Compound & Space group & Case & Theory & Remark & Result \\
\hline
V$_{4}$CrMn & P2/m, no. 10 & - & ML-r²SCAN & - & plasma frequency 4.28 eV \\
K$_{3}$BP$_{2}$ & P4/mbm, no. 127 & (100) face, from the bulk band edges & ML-HSE & - & ionization energy 2.83 eV \\
RuPd$_{4}$Li$_{5}$ & Pmmm, no. 47 & - & ML-r²SCAN & - & estimated band gap 0.00 eV \\
SmSF(001)/hexagonal MoTe$_{2}$(0001) stack & - & - & ML-r²SCAN+rVV10 with HSE06 band edges & 4f levels left out & valence offset (film less substrate) -1.75 eV \\
a-SiO$_{2}$/TlO_x/a-HfO$_{2}$ (3.6×10¹⁴ Tl atoms/cm² in the interlayer) & - & - & ML-r²SCAN & a learned potential made the glass; this method failed a lab check; the HfO2 is largely crystalline & threshold shift -1.157 V \\
Li$_{6}$HfZr$_{2}$N$_{6}$ & P$\bar{3}$1m, no. 162 & - & ML-r²SCAN and HSE06 & - & electronic permittivity 6.15 \\
RuAl(110)/fluorite-structured ThO$_{2}$(110) & - & - & ML-r²SCAN+rVV10 & this method failed a lab check & work of separation 1.25 J/m² \\
SrO & P$\bar{3}$m1, no. 164 & (01$\bar{1}$2) face, from the bulk band edges & ML-HSE & - & ionization energy 4.36 eV \\
Ra$_{2}$BiNbO$_{6}$ & R$\bar{3}$, no. 148 & - & ML-HSE & - & estimated band gap 3.19 eV \\
In0.3125Ga0.6875As0.625P0.375/Al0.625Ga0.375As on GaAs(001) & - & - & ML-HSE06 + spin-orbit coupling & this method failed a lab check & hole barrier from the first layer into the second 0.26 eV \\
Ce(111)/ilmenite-structured MgTiO$_{3}$(10$\bar{1}$4) & - & - & ML-r²SCAN+rVV10 & this method failed a lab check & work of separation 1.76 J/m² \\
amorphous Si53S28Te19 & - & - & ML-r²SCAN with HSE06's shift & a learned potential made the glass; this method failed a lab check & estimated Tauc gap 1.56 eV \\
La(111)/orthorhombic perovskite-structured SrHfO$_{3}$(001) & - & - & ML-r²SCAN+rVV10 with HSE06 band edges & - & electron barrier 0.96 eV \\
ScIr3Ga & Pm-3m & - & ML-r²SCAN & - & phonon-limited resistivity at 300 K 22.6 μΩ cm \\
monolayer GeSe on NiSi2(111) & - & - & ML-r²SCAN+rVV10 with HSE06 band edges & this method failed a lab check & electron barrier 1.02 eV \\
amorphous Al$_{15}$Ga$_{13}$N$_{18}$H$_{54}$ (2.217 g/cm3) & - & - & ML-r²SCAN & a learned potential made the glass & static dielectric constant 8.2 \\